ML-r2SCAN meta-GGA predicts that a neutral Sr-site vacancy in Sr3(PO4)2 (space group R-3m) (Sr-rich) has a formation energy of 10.35 eV.

ML-HSE06+SOC gives the In0.125Al0.875As0.0625P0.9375/AlAs heterojunction, coherently strained to (110)-oriented GaAs (remark: this method failed a lab check) a valence band lineup (In0.125Al0.875As0.0625P0.9375 measured from AlAs) of -0.28 eV.

an ML model of a dielectric-dependent hybrid+SOC gives KNbO3/K0.5Na0.5SbO3 on PbSnO3(001) (remark: this method failed a lab check) a valence band lineup (KNbO3 measured from K0.5Na0.5SbO3) of 0.49 eV.

ML-r2SCAN meta-GGA gives a dilute Hf impurity in Pb (space group I41/amd) an enthalpy of solution from the pure element of 0.72 eV.

ML-r2SCAN+rVV10 with HSE06 band edges predicts that cubic Ca3BiN(110)/hexagonal BN(0001) has a valence band lineup (Ca3BiN measured from BN) of 4.92 eV.

ML-r2SCAN+U predicts that CaZnNi2F8 (space group Pm) (at 300 K) has an isotopically pure lattice thermal conductivity of 3.4 W/(m·K).

ML-r2SCAN meta-GGA gives Al4Fe2CuAg2S11 (space group C2/m) a shear modulus of 23.8 GPa.

ML-PBEsol+U gives VHO3 (space group R-3c) (remark: without LO-TO splitting) a highest optical phonon frequency at Γ of 2741 1/cm.

ML-HSE06 hybrid DFT gives Ca2Zr3NiMo2WN12 (space group P3) an estimated band gap Eg of 2.37 eV.

ML-r2SCAN meta-GGA predicts that a neutral O-site vacancy in CdCuO2 (space group R-3m) (O-rich) has a formation energy of 2.39 eV.

ML-r2SCAN on a learned potential's paths predicts that Y migration by the vacancy mechanism in Y3Rh8Pd (space group R3m) (path: the easiest) has a migration energy of 1.66 eV.

ML-r2SCAN+rVV10 predicts that ZrIrAs (space group Pnma) has an incompressibility of 210 GPa.